Compound & Method & Remark & Result \\
\hline
orthorhombic CuSbS$_{2}$(001) with a tetragonal SrHCl(001) overlayer & ML-r2SCAN+rVV10 with HSE06 band edges & - & valence band offset ΔE$_{v}$ (positive if lower in CuSbS$_{2}$) -1.13 eV \\
orthorhombic perovskite BaTiO$_{3}$(100) with a rhombohedral NdAlO$_{3}$(01$\bar{1}$2) overlayer & ML-r2SCAN+rVV10 with HSE06 band edges & 4f levels left out & valence band offset ΔE$_{v}$ (positive if lower in BaTiO$_{3}$) 0.60 eV \\
cubic GaP(100) with an antiferroelectric PbZrO$_{3}$(001) overlayer & ML-r2SCAN+rVV10 with HSE06 band edges & - & valence band offset ΔE$_{v}$ (positive if lower in GaP) -1.42 eV \\
Fm-3m MgO(100) on P21/c TaON(100) & ML-r2SCAN+rVV10 with HSE06 band edges & - & valence band offset ΔE$_{v}$ (positive if lower in TaON) -0.15 eV \\
P-3m1 SrMg2As2(0001) on Fm-3m BaSe(100) & ML-r2SCAN+rVV10 with HSE06 band edges & - & valence band offset ΔE$_{v}$ (positive if lower in BaSe) 1.28 eV \\
B3 BeTe(110) with a rhombohedral CdCN$_{2}$(01$\bar{1}$2) overlayer & ML-r2SCAN+rVV10 with HSE06 band edges & - & valence band offset ΔE$_{v}$ (positive if lower in BeTe) -1.53 eV \\
P-3m1 CaI2(0001) on Pnma PbCl2(001) & ML-r2SCAN+rVV10 with HSE06 band edges & - & valence band offset ΔE$_{v}$ (positive if lower in PbCl$_{2}$) 0.45 eV \\
Pnma MoO3(100) on R-3m KErTe2(0001) & ML-r2SCAN+rVV10 with HSE06 band edges & 4f levels left out & valence band offset ΔE$_{v}$ (positive if lower in KErTe$_{2}$) -3.05 eV \\
tetragonal CuGaSe$_{2}$(110) with a cubic KBr(100) overlayer & ML-r2SCAN+rVV10 with HSE06 band edges & - & valence band offset ΔE$_{v}$ (positive if lower in CuGaSe$_{2}$) -2.04 eV \\
cubic SrZrO$_{3}$(100) with a hexagonal BN(0001) overlayer & ML-r2SCAN+rVV10 with HSE06 band edges & - & valence band offset ΔE$_{v}$ (positive if lower in SrZrO$_{3}$) -0.75 eV \\
cubic BeS(111)B with a rhombohedral La$_{4}$Ti$_{3}$O$_{12}$(0001) overlayer & ML-r2SCAN+rVV10 with HSE06 band edges & - & valence band offset ΔE$_{v}$ (positive if lower in BeS) -1.97 eV \\
orthorhombic Te$_{2}$SO$_{7}$(110) with a trigonal MgI$_{2}$(01$\bar{1}$1) overlayer & ML-r2SCAN+rVV10 with HSE06 band edges & - & valence band offset ΔE$_{v}$ (positive if lower in Te$_{2}$SO$_{7}$) 1.93 eV \\